Estimated by a model fitted to DFT

| crystal | space group | case | functional | remark | result |
|---|---|---|---|---|---|
| monoclinic ZrO2 | - | Cu atom occupying a Zr site next to a Ge_Zr substitution | ML-HSE06 | - | binding energy of the complex formed via Cu_Zr(+1) + Ge_Zr(+1) → Cu_Zr–Ge_Zr(+2) 0.44 eV |
| diamond cubic Si | Fd-3m | 1NN complex of an extra Si atom between lattice sites with interstitial Be | ML-estimated HSE06 | - | neutral binding energy 2.11 eV |
| 4H-SiC | P63mc | complex formed by a tin atom occupying a silicon lattice site and a vanadium atom occupying a carbon lattice site | surrogate DFT-HSE06 | - | binding energy (positive if they attract) (Sn_Si(0) + vanadium_C(+2) → Sn_Si–vanadium_C(+2)) 0.38 eV |
| Sc2O3 | Ia-3 | vacancy-mediated Se_O (V_O partner) with charge +2, bixbyite | ML-estimated r2SCAN | - | rate-limiting migration barrier 2.23 eV |
| zinc-blende GaAs | F-43m | nearest-neighbour configuration of one Ti atom in place of a host Ga atom and N substituting for As | ML-estimated HSE06 | - | pair binding energy at total charge 0 0.32 eV |
| m-HfO2 | - | B_Hf-H_i pair | ML-HSE06 | shallow levels aren't counted | transition level for 0/-2 relative to the VBM 4.17 eV |
| ceria (CeO2) | Fm-3m | nearest-neighbor pair of Se in place of one O atom and La substituting for Ce | estimated HSE06 | shallow levels aren't counted | +5/+3 thermodynamic level (from VBM) 0.85 eV |
| wurtzite BeO | - | Mo on Be's site next to N on O's site | ML-estimated HSE06 | - | binding energy (positive if they attract) (Mo_Be(+2) + N_O(0) → Mo_Be–N_O(+2)) 0.65 eV |